Ni₄Hf₃Sb₄ (space group I4̄2m) | ML-r2SCAN | effective mass of electrons 0.73 m0
C₁₆H₉ClO₄ (space group P1̄) | ML-r2SCAN+rVV10 | effective mass of electrons 7.3 m0
Rb₂SbI₅O₁₅ (space group Aem2) | ML-r2SCAN | effective mass of electrons 1.57 m0
BiCuRb₂ (space group Cmcm) | ML-r2SCAN+rVV10 | effective mass of electrons 0.32 m0
AlNiO3(OGa) (space group P21/c) | ML-r2SCAN | effective mass of electrons 0.38 m0
SrPb8Se16 (space group P-1) | ML-r2SCAN+U | effective mass of electrons 0.54 m0
BeCaPH (space group P3m1) | ML-r2SCAN | effective mass of electrons 0.51 m0
InScNiO₄ (space group Imma) | ML-r2SCAN | effective mass of electrons 0.38 m0
C7H8N2O4 (space group P-1) | ML-r2SCAN | effective mass of electrons 6.6 m0
Th₃PuSr₄P₈ (space group R3̄m) | ML-r2SCAN+rVV10 | effective mass of electrons 9.3 m0
C8H2O3Br2 (space group P-1) | ML-r2SCAN+rVV10 | effective mass of electrons 4.6 m0
PaBaRb₂Te₄ (space group P2/m) | ML-r2SCAN+rVV10 | effective mass of electrons 8.0 m0